Rough figures, taken from calculations and perturbed at random

* litharge-type SnO, Sn vacancy in the first coordination shell of a vacancy left by a missing Sn atom: approximate HSE06 (remark: the host may rearrange around v_Sn–v_Sn(-2)) reaction energy gain for v_Sn(-2) + v_Sn(-2) + 2 h⁺ → v_Sn–v_Sn(-2) -0.22 eV
* wurtzite ZnO, Sn atom occupying a Zn site next to interstitial H: approximate HSE06 complex binding energy, Sn_Zn(+1) + H_i(+1) + e⁻ → Sn_Zn–H_i(+1) 0.87 eV
* polar orthorhombic HfO2, fluorine substituting for oxygen paired with silicon substituting for hafnium: approximate HSE06 +1/-1 level, VBM-referenced 4.93 eV
* ZnTe (F-43m), interstitial H diffusion, zinc-blende, charge +1: approximate r2SCAN migration barrier (in all three dimensions) 0.28 eV
* GaAs (F-43m), Hf_i carrying total charge +1, zinc-blende, unpaired electrons: 3: approximate r2SCAN (remark: The search reached its limit of time before it had tried every likely hop, so a lower path is likelier than usual; If the spin changes on the way, to 1 unpaired electrons, the barrier in r2SCAN could be as low as 0.88 eV) rate-limiting migration barrier (in all three dimensions) 1.18 eV
* beta-Si3N4 (P63/m), nearest-neighbor pair of substitutional Si on the N sublattice and Si on the N site: approximate HSE06 binding energy (positive if they attract) (Si_N(-1) + Si_N(-1) → Si_N–Si_N(-2)) 0.4 eV
* BN (P63/mmc), P in interstitial configuration [-1], hexagonal: approximate r2SCAN rate-limiting migration barrier (within the (0 0 1) plane) 0.98 eV
* hexagonal La2O3, nitrogen replacing an oxygen atom next to a vacancy on the lanthanum site: approximate HSE06 (remark: N_O–v_La(+4) may not be converged) E(+4/+2) − E_VBM 1.71 eV